Estimates, from a fitted model

For each compound: ML-estimated band gap [eV]; ML-estimated incompressibility [gigapascals]; ML-estimated melting point T_m [kelvin]
ScGaBaS4 2.98 42.9 1517
Nd5S7 2.63 86 2126
Zr0.95Ti0.05O2 4.66 176 2526
Y4Se3O4 1.86 91 1864
CaGd2MnO6 2.34 154 2121
PbBeN2 1.37 154 1361
GeSeTe0.9O0.1Cl2 2.11 15.9 520
LiMg0.94Ni0.06VO4 2.92 96 1479
GaAs0.83P0.17 [F-43m] 1.62 77 1405
Re2Sb3.6La0.4O13 2.28 41.5 1025
Hg3SbSe4Br 2.02 26.5 789
NaAl0.25Yb0.75O2 4.17 107 1988
RbCd2InSe4 [F-43m] 1.99 29.0 1136
DyBr0.9I0.1O 5.06 46.0 1661
TaAg7Te0.3S5.7 1.38 47.3 1136
SrKN3O6 3.23 29.4 707